formula & symmetry & system & method & remark & result \\
\hline
Fm-3m Ag(111) on Pnma SnSe(100) & - & - & ML-r2SCAN+rVV10 & this method failed a lab check & work of separation 0.8 J/m² \\
orthorhombic Co$_2$Ge$_6$As$_9$ & Cmcm, no. 63 & (130) surface & ML-DFT-r2SCAN & - & work function 4.9 eV \\
orthorhombic Mg$_2$CdO$_2$Se & Cmc2$_1$, no. 36 & H at an interstitial site & an ML model of the study of a defect (r2SCAN+rVV10, against HSE06's band edges) & further charges may be stable & defect's formation energy in mid-gap, under the growth that favours it 0.5 eV \\
Fm$\bar{3}$m lithium selenide (110) on top of R$\bar{3}$m RbNdS$_2$(10$\bar{1}$1) & - & - & ML-r2SCAN+rVV10 with HSE06 band edges & 4f levels left out & valence offset (film less substrate) 0.4 eV \\
monoclinic V$_2$S$_3$(CS$_3$)$_2$ & P2$_1$/c, no. 14 & H at an interstitial site & ML-r2SCAN+rVV10 with HSE06 band edges & further charges may be stable & transition level above valence band (+1/0) 0.7 eV \\
glassy Hf$_{31.4}$Si$_{2.7}$O$_{61.3}$N$_{4.6}$ & - & - & ML-r2SCAN+rVV10 & a learned potential made the glass & formation energy -3.5 eV/atom \\
orthorhombic CoPd$_5$Cu$_2$ & Cmm2, no. 35 & - & ML-DFT (LDA) & - & shear modulus 68 GPa \\
AlAs$_{1-x}$Sb$_x$ (x = 0.1875)/Hg$_{0.0625}$Zn$_{0.9375}$Se$_{0.875}$Te$_{0.125}$, strained to Hg$_{0.3125}$Mg$_{0.6875}$S (110) & - & - & ML-HSE06+SOC & this method failed a lab check & electron barrier from the first layer into the second -0.3 eV \\
rhombohedral NaAl$_4$O$_2$N$_3$ & R3c, no. 161 & - & ML-r2SCAN+rVV10 & - & formation energy -2.1 eV/atom \\
P6$_3$/mmc lithium peroxide (10$\bar{1}$0) on top of I222 Ag$_2$BaSnS$_4$(010), lattice match 2 & - & - & ML-r2SCAN+rVV10 with HSE06 band edges & - & valence offset (film less substrate) 0.2 eV \\
monoclinic Si$_3$Te$_5$Se & P2$_1$/c, no. 14 & (010) surface & ML-DFT-r2SCAN & - & ionization potential 5.3 eV \\
amorphous Hf61Ca37Sc2 oxide & - & - & ML-r2SCAN with HSE06's shift & a learned potential made the glass; this method failed a lab check & predicted Tauc gap 5.6 eV \\
PuAl2CdBr2Cl10 & C2/m & - & ML-r2SCAN+rVV10 & - & hole mass 6 m_e \\
hexagonal Ti$_3$Fe$_2$P$_4$ & P$\bar{6}$m2, no. 187 & - & ML-DFT-r2SCAN & - & bulk modulus 152 GPa \\
interface of BiAl0.25Sc0.75O3 with BiGaO3, (001) orientation, at the in-plane lattice constant of CaTiO3 & - & - & an ML model of a dielectric-dependent hybrid+SOC & this method failed a lab check & hole barrier from the first layer into the second 0.1 eV \\
tetragonal Sc$_2$TcAg & P4/mmm, no. 123 & - & ML-DFT-r2SCAN & - & formation energy -0.3 eV/atom \\
C14H15N5S & P-1 & - & ML-r2SCAN+rVV10 & - & predicted band gap 2.6 eV \\
monoclinic Zr$_{13}$Rh$_2$ & Cc, no. 9 & - & ML-DFT-r2SCAN & - & plasma frequency 1.8 eV \\
tetragonal Zn$_2$CuAgSb$_2$ & P$\bar{4}$m2, no. 115 & (101) surface & ML-RPBE & - & adsorption energy of H by RPBE 0.2 eV \\
orthorhombic Sc$_9$V$_2$Zn$_2$Si$_4$Au$_4$ & Cmmm, no. 65 & - & ML-DFT-r2SCAN & - & predicted band gap 0.0 eV \\
orthorhombic Rb$_2$MgZnP$_2$ & Ibam, no. 72 & one rubidium and one zinc atom with their lattice sites swapped, charge: 0 & ML-r2SCAN+rVV10 & - & energy to exchange two nearby atoms 3.2 eV \\
glassy Si$_{19.3}$Ti$_{10.4}$B$_{4.6}$Y$_{4.3}$O$_{38}$N$_{23.3}$ & - & - & ML-DFT-r2SCAN & a learned potential made the glass & static dielectric constant 12 \\
monoclinic Ba$_2$CrNbTe$_6$ & C2/m, no. 12 & Te diffusion via vacancies, ion charge: -2, path: the easiest & ML-r2SCAN on a learned potential's paths & - & migration barrier 0.8 eV \\
glassy Ga$_{43.2}$O$_{40.9}$N$_{15.9}$ & - & - & ML-DFT-r2SCAN & a learned potential made the glass & formation energy -1.8 eV/atom \\
monoclinic LuAlO$_3$ & P2$_1$/c, no. 14 & - & ML-DFT-r2SCAN & - & electronic permittivity 3.5 \\
Sc2TeSe2 & Immm & Y on Sc's site & ML-r2SCAN+rVV10 with HSE06 band edges & further charges may be stable & transition level above valence band (+1/0) 0.0 eV \\
trigonal IrSF & P3m1, no. 156 & - & ML-r2SCAN+rVV10 & - & hole mass 1.1 m_e \\
rhombohedral LaAg$_4$Mg & R$\bar{3}$m, no. 166 & - & ML-DFT-r2SCAN & - & shear modulus 23 GPa \\
Fe2Br3F3 & P-3m1 & - & ML-r2SCAN+U & - & hole mass 1.4 m_e \\
triclinic Sr$_4$TaNbGa$_2$O$_{12}$ & P1, no. 1 & - & ML-DFT-HSE06 & - & electronic permittivity 4.1 \\
scandium trialuminide (111) on a magnesium titanate (10$\bar{1}$4) (ilmenite structure) substrate & - & - & ML-r2SCAN+rVV10 with HSE06 band edges & - & electron barrier 0.8 eV \\
cubic Ca$_3$CdTe$_4$ & P$\bar{4}$3m, no. 215 & - & ML-DFT-r2SCAN & - & electronic permittivity by r2SCAN 4.5 \\